Estimated by a model fitted to DFT

a Ca(001)/Sr-terminated SrHfO3(010) stack was studied in ML-estimated r²SCAN+rVV10 (remark: this method failed a lab check: a work of adhesion's change between two substrates), where its work of interfacial separation per unit area equals 0.62 J m-2.

I4/mmm In(101) on Pm-3m VIr3(100) was studied in ML-estimated r²SCAN+rVV10, where its interface separation energy equals 3.62 J m-2.

the P63/mcm Sc5Si3(0001)/R-3m Bi2Te3(0001) interface was studied in ML-estimated r²SCAN+rVV10 (remark: this method failed a lab check: work of separation), where its interface separation energy equals 2.08 J m-2.

Within ML-estimated r²SCAN+rVV10, P63/mmc Zn(0001) on Pm-3n Nb3Au(110) is found to have an interface separation energy of 3.41 J m-2.

the Cmcm FeAl6(111)/Pnma TiSi(210) interface was studied in ML-estimated r²SCAN+rVV10, where its interface separation energy equals 2.62 J m-2.

Within ML-estimated r²SCAN+rVV10, V(110) on WSi-ended W5Si3(110) (W5Si3 structure) (remark: this method has passed no lab check, and failed one on pairs that react) is found to have a work of interfacial separation per unit area of 5.37 J m-2.

Zn(0001) on WO3(001) (monoclinic tungsten trioxide structure) was studied in ML-estimated r²SCAN+rVV10 (remark: this method failed a lab check: a work of adhesion's change between two substrates), where its work of interfacial separation per unit area equals 0.59 J m-2.

Within ML-estimated r²SCAN+rVV10, the P-3m1 Ti2O(10-10)/Pm-3m SmRh(100) interface is found to have an interface separation energy of 4.73 J m-2.

Cmcm Zr3AlN(001) on P21/c MoO2(010) was studied in ML-estimated r²SCAN+rVV10, where its interface separation energy equals 2.89 J m-2.

the Pbam Ti9Se2(010)/P-62m TaN(10-10) interface was studied in ML-estimated r²SCAN+rVV10, where its interface separation energy equals 3.4 J m-2.

Within ML-estimated r²SCAN+rVV10, the P-6m2 LiPd(10-10)/P42/mnm GeO2(110) interface (remark: this method failed a lab check: work of separation) is found to have an interface separation energy of 1.7 J m-2.

Within ML-estimated r²SCAN+rVV10, the I4/mmm CaO2(001)/Pnnm FeSe2(010) interface is found to have an interface separation energy of 0.33 J m-2.